# Output of a DFT surrogate for known or invented materials

| Crystal | Symmetry | System | Method | Remark | Result |
|---|---|---|---|---|---|
| amorphous Ti83B17 oxide | - | - | ML-r²SCAN with HSE06's shift | a learned potential made the glass; this method failed a lab check | estimated Tauc gap 4.02 eV |
| strontium sulfide (SrS) | Fm$\bar{3}$m, cubic | chlorine on the sulfur site | ML-r²SCAN+rVV10 with HSE06 band edges | further charges may be stable | (+/0) donor level above the valence band 3.42 eV |